These calculated values have been blurred a little, so none is exact

Calculations on Ge on Si's site next to interstitial Cu in alpha-quartz SiO2 (space group P3221) with approximate HSE06 yield an E_b (neutral pair from neutral constituents, positive if bound) of 0.41 eV.

Calculations on N_{i}–As_{Si} in diamond cubic silicon (space group #227) with approximate HSE06 yield an E_b (Fermi energy at mid-gap, positive if bound) of 0.64 eV.

Calculations on Ge on Zr's site next to Ge on Zr's site in monoclinic ZrO2 (space group P21/c) with approximate HSE06 yield an E_b (Ge_{Zr}′′ + Ge_{Zr}′′ -> (Ge_{Zr}-Ge_{Zr})′′′′, positive if bound) of -0.48 eV.

With approximate HSE06, we obtain for B on C's site next to a vacancy of C in 4H-SiC (space group P63mc) an E_b (neutral pair from neutral constituents, positive if bound) of 2.19 eV.

Calculations on N on O's site next to Ta on Hf's site in HfO2 (space group Pca21) with approximate HSE06 (remark: some electrons of N_O–Ta_Hf(-6) may be the host's own; N_O–Ta_Hf(-6) may not be converged; some electrons of Ta_Hf(-5) may be the host's own; Ta_Hf(-5) may not be converged) yield an E_b (N_{O}′ + Ta_{Hf}′′′′′ -> (N_{O}-Ta_{Hf})′′′′′′, positive if bound) of -0.87 eV.

With approximate HSE06, we obtain for B on Al's site next to Li on Al's site in wurtzite AlN (space group P63mc) an E_b (B_{Al}^× + Li_{Al}^× -> (B_{Al}-Li_{Al})^×, positive if bound) of 0.79 eV.